# ML estimates for materials that may not exist

At the ML-r2SCAN with HSE06 band edges level, Cr_Pt in tetragonal BaSm2PtO5 (P4/mbm) (remark: further charges may be stable; 4f levels left out) shows a transition level above valence band (+1/0) of 2.03 eV.

According to ML-DFT-r2SCAN, Se vacancy in Ra2Ge5Se3 (R3) (remark: further charges may be stable) has a transition level above valence band (+1/0) of 0.52 eV.

According to ML-DD-RSH-CAM, As_i in tetragonal SrBe2As2 (I4/mcm) (remark: further charges may be stable) has a transition level above valence band (+1/0) of 0.37 eV.

At the ML-DFT-HSE06 level, O_N in monoclinic Li3BN2 (P2_1/c) (remark: further charges may be stable) shows a transition level above valence band (+1/0) of 3.43 eV.